Surrogate-model predictions

Calculations on a hexagonal Re(0001)/cubic Ba2MgWO6(111) junction with estimated r2SCAN+rVV10 (remark: this method failed a lab check: work of separation) yield a work of separation of 1.56 J/m².

With estimated r2SCAN+rVV10, we obtain for a hexagonal Y5Si3(0001)/hexagonal Al5C3N(0001) junction (remark: this method failed a lab check: work of separation) a work of separation of 1.36 J/m².

With estimated r2SCAN+rVV10, we obtain for an orthorhombic Ni3B(010)/hexagonal MoSe2(0001) junction (remark: this method failed a lab check: work of separation) a work of separation of 1.53 J/m².

With estimated r2SCAN+rVV10, we obtain for P2/c ScNbO4(110) on R3m GeTe(11-20) a work of separation of 0.48 J/m².

Calculations on Pm-3m FeNi3(100) on I4/mcm KInTe2(110) with estimated r2SCAN+rVV10 (remark: this method failed a lab check: work of separation) yield a work of separation of 2.1 J/m².

With estimated r2SCAN+rVV10, we obtain for a rhombohedral LaCuO3(10-14)/hexagonal TaSi2(10-10) junction a work of separation of 3.75 J/m².

With estimated r2SCAN+rVV10, we obtain for a cubic C(100)/tetragonal TlInTe2(110) junction a work of separation of 1.71 J/m².

With estimated r2SCAN+rVV10, we obtain for a cubic MgAl2O4(111)/cubic Co3O4(111) junction a work of separation of 3.18 J/m².

Calculations on a hexagonal Ho(0001)/trigonal Mg3Nb6O11(0001) junction with estimated r2SCAN+rVV10 (remark: this method failed a lab check: work of separation) yield a work of separation of 2.6 J/m².

Calculations on a monoclinic CoGe(001)/tetragonal BaCu2O2(001) junction with estimated r2SCAN+rVV10 (remark: this method failed a lab check: work of separation) yield a work of separation of 2.23 J/m².

Calculations on Pnma SnS(100) on Cmcm CaSO4(100) with estimated r2SCAN+rVV10 yield a work of separation of 0.3 J/m².

Calculations on P42/mnm GeO2(110) on R-3m B6As(10-11) with estimated r2SCAN+rVV10 yield a work of separation of 1.77 J/m².

With estimated r2SCAN+rVV10, we obtain for a monoclinic TiO(001)/cubic Au(111) junction a work of separation of 2.34 J/m².

With estimated r2SCAN+rVV10, we obtain for a cubic Rh(100)/tetragonal WO3(001) junction (remark: this method failed a lab check: work of separation) a work of separation of 1.09 J/m².

With estimated r2SCAN+rVV10, we obtain for a TiSi2(021) (Cmcm)/cubic Ac(110) junction a work of separation of 2.25 J/m².

With estimated r2SCAN+rVV10, we obtain for a hexagonal PtSn(10-10)/cubic ScAl3(100) junction a work of separation of 1.82 J/m².

Calculations on a cubic VH2(111)/cubic Cu(100) junction with estimated r2SCAN+rVV10 yield a work of separation of 2.6 J/m².

Calculations on a cubic Nb(110)/cubic Pd3Sn(110) junction with estimated r2SCAN+rVV10 yield a work of separation of 4.02 J/m².

Calculations on a cubic Cu3Au(100)/tetragonal Hf3Ge2(110) junction with estimated r2SCAN+rVV10 yield a work of separation of 3.93 J/m².

With estimated r2SCAN+rVV10, we obtain for Pbcn V2C(111) on P2/c InNbO4(11-1) (remark: this method failed a lab check: work of separation) a work of separation of 2.9 J/m².

Calculations on a cubic Li(110)/cubic RbH(100) junction with estimated r2SCAN+rVV10 (remark: this method failed a lab check: work of separation) yield a work of separation of 0.38 J/m².

With estimated r2SCAN+rVV10, we obtain for a tetragonal AgAuF4(100)/orthorhombic CaSnO3(010) junction a work of separation of 1.2 J/m².

With estimated r2SCAN+rVV10, we obtain for a cubic LaPd3(100)/monoclinic TiO(201) junction a work of separation of 2.83 J/m².

Calculations on a hexagonal LiO(0001)/trigonal CaMg2N2(0001) junction with estimated r2SCAN+rVV10 yield a work of separation of 1.15 J/m².